Machine-learning estimates, not calculations

Calculations on VH2(110) on a LaPd3(100) substrate with surrogate r²SCAN+rVV10 yield an interface separation energy of 2.96 J m⁻².